Properties predicted by machine learning.

ML-r²SCAN+rVV10 predicts that non-crystalline Ge16As9Se75 (at.%) (remark: a learned potential made the glass) has a formation energy of -0.1 eV/atom.
ML-r²SCAN predicts that a-Co60Mo14P26 (at.%) (remark: a learned potential made the glass) has a formation energy of -0.2 eV/atom.
ML-r²SCAN+rVV10 gives non-crystalline SiO2–Y2O3–TiO2–Al2O3 (56.1 mol% SiO2, 22.3 mol% Y2O3, 16.6 mol% TiO2, 5.1 mol% Al2O3) (remark: a learned potential made the glass) a formation energy of -3.4 eV/atom.
ML-r²SCAN+rVV10 predicts that non-crystalline Nb32As25Se43 (at.%) (remark: a learned potential made the glass) has a formation energy of -0.5 eV/atom.